Approximate values from a learned model for known or invented materials (not calculations).

- Zr3C2P (space group P63/mmc): ML-r²SCAN smallest principal Drude plasma energy ħω_p 1.56 eV
- SnMg₂Zn (space group P4mm): ML-r²SCAN smallest principal Drude plasma energy ħω_p 6.45 eV